## C₈H₁₀CuN₆S₂ (space group P1̄)
ML-r2SCAN+rVV10 results
cohesive energy per atom: 4.63 eV/atom

## Rh₄NiAl₅ (space group P4/mmm)
ML-DFT-r2SCAN results
V/N: 12.9 A^3/atom

## Zr₈Al₁₃Ir (space group R3̄m)
ML-DFT-r2SCAN results
imaginary part of the interband dielectric function at 1.5 eV: 28.7

## SrMgAsF (space group R-3m)
ML-r2SCAN shifted to the HSE06 gap results
estimated absorption threshold measured from the band-gap energy: 0.472 eV